Neural-network predictions for known or invented materials

| crystal | space group | functional | mean linear thermal expansion coefficient at room temperature from r2SCAN [ppm/°C] |
|---|---|---|---|
| Co<sub>2</sub>TaO<sub>5</sub>(OH) | Pmn2<sub>1</sub>, orthorhombic | ML-r²SCAN, quasi-harmonic to first order | 6.2 |